Surrogate-model predictions

ML-predicted r2SCAN+rVV10 predicts that the NaScO2(0001)/copper indium sulfide (101) interface has a work of separation of 0.5 J/m². ML-predicted r2SCAN+rVV10 predicts that the barium stannate (110)/lanthanum yttrium oxide (001) interface has a work of separation of 2.9 J/m². ML-predicted r2SCAN+rVV10 predicts that the vanadium nitride (100)/silver selenate (011) interface (remark: this method failed a lab check: work of separation) has a work of separation of 1 J/m². ML-predicted r2SCAN+rVV10 predicts that the Ti9Se2(010)/TbZn(110) interface has a work of separation of 2.4 J/m². ML-predicted r2SCAN+rVV10 predicts that the Sr2GeSe4(010)/cesium auride (110) interface has a work of separation of 0.6 J/m². ML-predicted r2SCAN+rVV10 gives the aluminum(110)/neodymium scandate (100) interface (remark: this method failed a lab check: work of separation) a work of separation of 1.7 J/m². ML-predicted r2SCAN+rVV10 predicts that the nickel nitride (10-11)/calcium magnesium nitride (0001) interface (remark: this method failed a lab check: work of separation) has a work of separation of 2.4 J/m². ML-predicted r2SCAN+rVV10 predicts that the nickel monosilicide (001)/Sr4P2O(001) interface (remark: this method failed a lab check: work of separation) has a work of separation of 1.5 J/m². ML-predicted r2SCAN+rVV10 gives the LaRu2(111)/ScNi2(111) interface a work of separation of 3.4 J/m². ML-predicted r2SCAN+rVV10 gives the TiIr3(111)/dizirconium silicide (001) interface a work of separation of 4.9 J/m². ML-predicted r2SCAN+rVV10 predicts that the NdZn(100)/FeNi3(111) interface has a work of separation of 3.2 J/m². ML-predicted r2SCAN+rVV10 predicts that the Si-terminated trivanadium silicide (111)/Al3Sc(111) interface (remark: this method has passed no lab check, and failed one on pairs that react) has a work of separation of 2.9 J/m². ML-predicted r2SCAN+rVV10 gives the Pt3Si(11-1)/niobium ditelluride (20-1) interface a work of separation of 1.2 J/m². ML-predicted r2SCAN+rVV10 gives Cmcm NiB(110) on P6/mmm TaB2(10-11) a work of separation of 3.1 J/m². ML-predicted r2SCAN+rVV10 predicts that the Ti6O(10-10)/LuPd(110) interface has a work of separation of 2.9 J/m². ML-predicted r2SCAN+rVV10 gives P42/mnm MgF2(100) on R-3m RbLaSe2(10-14) a work of separation of 0.6 J/m². ML-predicted r2SCAN+rVV10 predicts that the vanadium(110)/K3OI(110) interface (remark: this method failed a lab check: work of separation) has a work of separation of 0.4 J/m². ML-predicted r2SCAN+rVV10 gives the aluminum diboride (10-12)/calcium sulfide (100) interface (remark: this method failed a lab check: work of separation) a work of separation of 0.8 J/m². ML-predicted r2SCAN+rVV10 gives the Ti3InN(100)/monoclinic gallium oxide (100) interface (remark: this method failed a lab check: work of separation) a work of separation of 2.6 J/m². ML-predicted r2SCAN+rVV10 predicts that the BiGaO3(001)/Bi2TeO6(010) interface has a work of separation of 1.6 J/m². ML-predicted r2SCAN+rVV10 predicts that the BaMoO3(100)/nickel(100) interface has a work of separation of 2.6 J/m². ML-predicted r2SCAN+rVV10 predicts that the ScRh3(110)/NaScO2(10-14) interface (remark: this method failed a lab check: work of separation) has a work of separation of 1 J/m². ML-predicted r2SCAN+rVV10 predicts that the cadmium oxide (100)/RbHoO2(10-14) interface has a work of separation of 1 J/m². ML-predicted r2SCAN+rVV10 predicts that the LaRh2(110)/LuIr2(110) interface has a work of separation of 4.7 J/m². ML-predicted r2SCAN+rVV10 predicts that the Sr2SnS4(100)/indium niobate (010) interface has a work of separation of 0.6 J/m². ML-predicted r2SCAN+rVV10 gives the CuAu(110)/gallium arsenide (110) interface (remark: this method failed a lab check: work of separation) a work of separation of 1.4 J/m². ML-predicted r2SCAN+rVV10 gives the scandium monosilicide (010)/dizirconium silicide (101) interface a work of separation of 2.3 J/m². ML-predicted r2SCAN+rVV10 gives the CaAg(001)/potassium zinc fluoride (100) interface (remark: this method failed a lab check: work of separation) a work of separation of 1.4 J/m². ML-predicted r2SCAN+rVV10 gives the rhombohedral lanthanum aluminate (11-20)/Ba4Sb2O(001) interface a work of separation of 0.9 J/m². ML-predicted r2SCAN+rVV10 predicts that the indium bismuthide (001)/iridium(100) interface has a work of separation of 3.1 J/m². ML-predicted r2SCAN+rVV10 predicts that I4/mmm Pt2Si(100) on I-42d AgInS2(110) (remark: this method failed a lab check: work of separation) has a work of separation of 1.3 J/m². ML-predicted r2SCAN+rVV10 gives the tantalum diboride (10-12)/zirconium digermanide (010) interface a work of separation of 3.4 J/m².